These calculated values have been blurred a little, so none is exact

approximate HSE06 gives a nearest-neighbor pair of an oxygen interstitial and a H_i interstitial in α-Al2O3 a binding energy (positive if they attract) (H_i(+1) + O_i(0) → H_i–O_i(+1)) of 0.31 eV.
approximate HSE06 gives S on O's site next to interstitial N in monoclinic HfO2 (remark: S_O–N_i(-3) may not be converged; S_O–N_i can rearrange into a lower defect; N_i(-3) can rearrange into a lower defect; the host may rearrange around N_i(-3); N_i can rearrange into a lower defect; a level of S_O–N_i may be missing) an energy gain upon S_O(0) + N_i(-3) → S_O–N_i(-3) of 0.69 eV.
approximate HSE06 gives the nearest-neighbour configuration of Al substituting for Si and a single Sc atom replacing Si in 4H-SiC a binding energy (positive if they attract) (Al_Si(-1) + Sc_Si(-1) → Al_Si–Sc_Si(-2)) of -0.87 eV.
approximate HSE06 predicts that Ca replacing a Zr atom next to an O vacancy in monoclinic ZrO2 has an energy gain upon Ca_Zr(-2) + v_O(0) → Ca_Zr–v_O(-2) of -0.28 eV.
approximate HSE06 gives the nearest-neighbour configuration of an extra Cu atom between lattice sites and B at a site normally held by Si in α-quartz SiO2 a binding energy of the pair in charge state +1 of 1.94 eV.
approximate HSE06 predicts that As on Si's site next to Se on Si's site in diamond cubic Si has a binding energy evaluated at the valence band's top of -0.38 eV.